Estimates from a network trained on simulations for possibly hypothetical materials (not first-principles results).

Formula & Space group & Theory & E$_{coh}$ per atom [eV per atom] \\
\hline
C5H8ClFO3 & P212121 & ML-r²SCAN+rVV10 & 4.35 \\